Within ML-HSE06 hybrid DFT, K$_2$Ca$_2$(SO$_4$)$_3$ [#198] is found to have a static dielectric constant of 7.0. Within ML-r²SCAN+U and HSE06, MgMnF$_6$ [#148] is found to have a static dielectric constant of 5.16. YAgTeS [P21] was studied in ML-r²SCAN and r²SCAN+rVV10, where its static dielectric constant equals 17.0. CuSeHfO$_4$ [#63] was studied in ML-r²SCAN+U, where its static dielectric constant equals 19.1. YBiSe$_3$ [#11] was studied in ML-r²SCAN+rVV10, where its static dielectric constant equals 24.2. Within ML-r²SCAN+rVV10 and HSE06, FrTbSe$_2$ [#166] is found to have a static dielectric constant of 12.2. Within ML-r²SCAN+U and HSE06, Ra$_2$TaMoO$_6$ [#225] is found to have a static dielectric constant of 21.0. Within ML-r²SCAN and r²SCAN+rVV10, NaTlMg$_6$S$_8$ [#225] is found to have a static dielectric constant of 16.6. Within ML-r²SCAN+U and HSE06, Ca$_3$MoPbI$_2$O$_{12}$ [#14] is found to have a static dielectric constant of 18.9. LuMg$_2$Cr$_3$S$_8$ [#166] was studied in ML-r²SCAN and r²SCAN+rVV10, where its static dielectric constant equals 10.6. SbCoO(AsO$_4$) [#2] was studied in ML-r²SCAN+U, with HSE06's ε∞, where its static dielectric constant equals 11.6. Na$_2$UO$_2$(BO$_3$) [#63] was studied in ML-r²SCAN+U and HSE06, where its static dielectric constant equals 12.4. Within ML-r²SCAN+U and HSE06, GeMoO$_4$ [#109] is found to have a static dielectric constant of 17.9. Within ML-r2SCAN meta-GGA, ordered Ba$_{0.25}$Sr$_{0.25}$Ca$_{0.5}$CO$_3$ [#19] is found to have a static dielectric constant of 8.8. Within ML-r²SCAN and r²SCAN+rVV10, K3RbBi8Br28 [P2/m] is found to have a static dielectric constant of 13.7. Within ML-r2SCAN meta-GGA, MgTaNbBr$_4$O [#2] is found to have a static dielectric constant of 7.6. Within ML-r2SCAN meta-GGA, ordered Al$_{1.5}$In$_{0.5}$S$_3$ [#70] is found to have a static dielectric constant of 13.0. Within ML-r²SCANh, Ba$_4$Ta$_2$O$_9$ [#1] is found to have a static dielectric constant of 19.5. Within ML-PBE0, CaV$_4$O$_{11}$ [#63] is found to have a static dielectric constant of 9.5. Within ML-r²SCAN0, Sr$_{35}$ZnO$_{36}$ [#156] is found to have a static dielectric constant of 13.7. Ca3In2As4 [C2/c] was studied in ML-r²SCANh, where its static dielectric constant equals 21.2. Ag3PF12 [P-1] was studied in ML-PBEsol+U, where its static dielectric constant equals 7.4. chalcopyrite BeSnP$_2$ was studied in ML-HSEsol, where its static dielectric constant equals 11.2. Cu$_2$InBS$_4$ [#82] was studied in ML-r²SCANh, where its static dielectric constant equals 9.4.